Machine-learning estimates, not calculations

hexagonal La2O3, Hf_La-Mo_La complex / estimated HSE06 / complex binding energy, Hf_La(-1) + Mo_La(-2) → Hf_La–Mo_La(-3): 0.6 eV
bulk hexagonal BN, Li at an interstitial site in the first coordination shell of a single P atom replacing B / estimated HSE06 / Fermi-level-dependent binding energy at the conduction band's bottom: 2.82 eV
monoclinic HfO2 (P21/c), Al in place of one Hf atom next to a Na interstitial / surrogate HSE06 / binding energy with pair and constituents neutral: 5.73 eV
bixbyite In2O3 (Ia-3), nitrogen substituting for oxygen beside boron substituting for indium / surrogate HSE06 / fixed-charge binding energy for B_In(0) + N_O(0) → B_In–N_O(0): 0.59 eV
α-quartz SiO2, nearest-neighbour pair of Nb substituting for Si and a single Ga atom replacing Si / estimated HSE06 / binding energy (positive if they attract) (Fermi level at the valence band's top): 0.25 eV
zinc-blende ZnSe (F-43m), molybdenum replacing a zinc atom paired with niobium at a zinc site / estimated HSE06 / neutral complex dissociation energy: 0.37 eV
ZrSiO4 (I41/amd), extra, interstitial C atom beside S substituting for O / ML-predicted HSE06 / pair binding energy at total charge +1: 0.41 eV
wurtzite GaN, 1NN complex of one I atom in place of a host N atom with a single Al atom replacing Ga / ML-HSE06 / pair binding energy at total charge +2: 0.11 eV
monoclinic ZrO2, extra Na atom between lattice sites immediately neighbouring Ga substituting for Zr / surrogate HSE06 / neutral-state association energy: 5.16 eV
Si-I, Ag in place of one Si atom next to C at a Si site / estimated HSE06 / Fermi-level-dependent binding energy at mid-gap: 0.77 eV
α-Al2O3, interstitial Li and a single Li atom replacing Al side by side / ML-predicted HSE06 / binding energy associated with Li_Al(-1) + Li_i(+1) → Li_Al–Li_i(0): 1.11 eV
beta-Ga2O3 (C2/m), Sn substituting for Ga next to interstitial Li / ML-HSE06 / binding energy with pair and constituents neutral: -0.27 eV
zinc-blende GaAs, nearest-neighbour configuration of the In-on-Ga substitution and substitutional Be on the Ga site / ML-estimated HSE06 / fixed-charge binding energy (q = -1): 0.02 eV
diamond (C), one Li atom in an interstitial position immediately neighbouring the Ag-on-C substitution / ML-predicted HSE06 / complex binding energy, Ag_C(-1) + Li_i(+1) → Ag_C–Li_i(0): 3.71 eV
4H-SiC (P63mc), single Ge atom replacing C as a nearest neighbour of one Mg atom in place of a host Si atom / estimated HSE06 / neutral complex dissociation energy: 1.12 eV
2H-WS2 (P63/mmc), single Ca atom replacing W directly beside a single Ni interstitial / ML-estimated HSE06 / charge-conserving binding energy for Ca_W(-2) + Ni_i(0) → Ca_W–Ni_i(-2): 0.42 eV
Hf0.5Zr0.5O2 in hafnia's polar orthorhombic form, with Hf and Zr in alternate (001) planes, Ga substituting for Hf as a nearest neighbour of one Sb atom in place of a host Hf atom / ML-estimated HSE06 / binding energy (Fermi level at the host's own trapped hole's level): 0.11 eV
zinc-blende CdTe, B at a site normally held by Cd and Nb substituting for Cd side by side / estimated HSE06 / binding energy (Fermi level at the valence band's top): -0.15 eV
wurtzite ZnO (P63mc), V_Zn vacancy beside an Y atom occupying a Zn site / surrogate HSE06 / energy lowering upon pairing, Y_Zn(+1) + v_Zn(-1) → Y_Zn–v_Zn(0): 0.95 eV
hafnon (HfSiO4), substitutional Al on the Hf sublattice paired with substitutional Lu on the Si sublattice / ML-HSE06 / reaction energy gain for Al_Hf(0) + Lu_Si(+1) → Al_Hf–Lu_Si(+1): 1.51 eV
zinc-blende AlAs (F-43m), C on As's site next to interstitial N / ML-estimated HSE06 / binding energy (positive if they attract) (between neutral defects): 1.69 eV
zinc-blende ZnS, nearest-neighbor pair of silicon substituting for zinc and substitutional lutetium on the zinc sublattice / surrogate HSE06 / binding energy for Lu_Zn(+1) + Si_Zn(+2) → Lu_Zn–Si_Zn(+3): -0.67 eV
anatase (TiO2), C on O's site next to a vacancy of O / estimated HSE06 / association energy for C_O(+1) + v_O(+2) → C_O–v_O(+3): 0.16 eV
rock-salt MgO, Li occupying one Mg site paired with Cl substituting for O at nearest-neighbour distance / surrogate HSE06 / binding energy (positive if they attract) (Cl_O(+1) + Li_Mg(0) → Cl_O–Li_Mg(+1)): 0.75 eV